Surrogate-model predictions

Y2C3(100) [I-43d]/HfW2(100) [Fd-3m] interface | ML-r2SCAN+rVV10 | work of interfacial separation 3.53 J m-2
FeNi3(110) [Pm-3m]/TaO2(100) [P42/mnm] interface | ML-r2SCAN+rVV10 | work of interfacial separation 2.04 J m-2
Cu(111) on LiF(001) | ML-r2SCAN+rVV10 (remark: this method failed a lab check: a work of adhesion's change between two substrates) | work of separation (WoS) 0.36 J m-2
Rh(111) [Fm-3m]/Hf5Ge3(0001) [P63/mcm] interface | ML-r2SCAN+rVV10 | work of interfacial separation 4.52 J m-2
PtCoO2(0001) [R-3m]/MoTe2(0001) [P63/mmc] interface | ML-r2SCAN+rVV10 (remark: this method failed a lab check: work of separation) | work of interfacial separation 2.25 J m-2
Fm-3m Cu(100) on Fm-3m Li2Te(110) | ML-r2SCAN+rVV10 (remark: this method failed a lab check: work of separation) | work of interfacial separation 1.08 J m-2
Rh(001) on C-terminated W2C(110) | ML-r2SCAN+rVV10 (remark: this method has passed no lab check, and failed one on pairs that react) | work of separation (WoS) 4.32 J m-2
Fm-3m ScSe(100) on Pm-3m KZnF3(100) | ML-r2SCAN+rVV10 (remark: this method failed a lab check: work of separation) | work of interfacial separation 1 J m-2
Cu3Al(100) [Pmmn]/CrB(111) [Cmcm] interface | ML-r2SCAN+rVV10 | work of interfacial separation 3.25 J m-2
Al3Sc(111) on CaCO3(10−14) | ML-r2SCAN+rVV10 (remark: this method failed a lab check: a work of adhesion's change between two substrates) | work of separation (WoS) 0.71 J m-2
TiRe(111) [Pm-3m]/TiTc(111) [Pm-3m] interface | ML-r2SCAN+rVV10 | work of interfacial separation 8.31 J m-2
Nb3Pt(110) [Pm-3n]/Na2S5(011) [Pnma] interface | ML-r2SCAN+rVV10 (remark: this method failed a lab check: work of separation) | work of interfacial separation 4.17 J m-2
La10Si8O3(10-10) [P6/mmm]/Ir(100) [Fm-3m] interface | ML-r2SCAN+rVV10 | work of interfacial separation 4.29 J m-2
HoHg(111) [Pm-3m]/LuRh2(111) [Fd-3m] interface | ML-r2SCAN+rVV10 | work of interfacial separation 3.94 J m-2
Ni3Si(110) [Pm-3m]/ZrTe2(0001) [P-3m1] interface | ML-r2SCAN+rVV10 | work of interfacial separation 1.82 J m-2
RuB2(100) [Pmmn]/RbTbSe2(0001) [R-3m] interface | ML-r2SCAN+rVV10 (remark: this method failed a lab check: work of separation) | work of interfacial separation 0.51 J m-2
HfB12(111) [Fm-3m]/AlGaN2(010) [Pmc21] [wurtzite (10-10)] interface | ML-r2SCAN+rVV10 (remark: this method failed a lab check: work of separation) | work of interfacial separation 3.02 J m-2
TmIn3(110) [Pm-3m]/LuIr2(111) [Fd-3m] interface | ML-r2SCAN+rVV10 | work of interfacial separation 3.32 J m-2
CaTe(100) [Fm-3m]/BaHI(001) [P4/nmm] interface | ML-r2SCAN+rVV10 | work of interfacial separation 0.5 J m-2
KBr(100) [Fm-3m]/TiO2(100) [P42/mnm] interface | ML-r2SCAN+rVV10 | work of interfacial separation 0.35 J m-2
P-3m1 MgBe2N2(10-11) on Cmc21 BaZnF4(010) | ML-r2SCAN+rVV10 | work of interfacial separation 0.83 J m-2
ScCl3(0001) [R-3]/BP(111)B [F-43m] interface | ML-r2SCAN+rVV10 | work of interfacial separation 0.21 J m-2
In(101) on SiC(110) (zinc blende structure) | ML-r2SCAN+rVV10 (remark: this method failed its lab check) | work of separation (WoS) 1.93 J m-2
SrTl(110) [Pm-3m]/NdGa2(10-11) [P6/mmm] interface | ML-r2SCAN+rVV10 | work of interfacial separation 1.58 J m-2
Bi2Te2Se(0001) [R-3m]/MgBr2(0001) [P-3m1] interface | ML-r2SCAN+rVV10 | work of interfacial separation 0.17 J m-2
AcH2(111) [Fm-3m]/CaMg2Sb2(0001) [P-3m1] interface | ML-r2SCAN+rVV10 (remark: this method failed a lab check: work of separation) | work of interfacial separation 0.92 J m-2
Li3PO4(110) [Pnma]/CaCO3(10-11) [R-3c] interface | ML-r2SCAN+rVV10 | work of interfacial separation 0.88 J m-2
LaPt2(110) [Fd-3m]/AlAs(100) [F-43m] interface | ML-r2SCAN+rVV10 (remark: this method failed a lab check: work of separation) | work of interfacial separation 2.24 J m-2
NbPd3(101) [I4/mmm]/Nb21S8(110) [I4/m] interface | ML-r2SCAN+rVV10 | work of interfacial separation 4.66 J m-2
Zn(10-10) [P63/mmc]/CuInTe2(103) [I-42d] interface | ML-r2SCAN+rVV10 (remark: this method failed a lab check: work of separation) | work of interfacial separation 0.87 J m-2
Pt2Te3(0001) [R-3m]/Ti2Se(010) [Pnnm] interface | ML-r2SCAN+rVV10 | work of interfacial separation 1.52 J m-2
P63/mmc Co(0001) on Pm-3n V3Ge(110) | ML-r2SCAN+rVV10 | work of interfacial separation 4.69 J m-2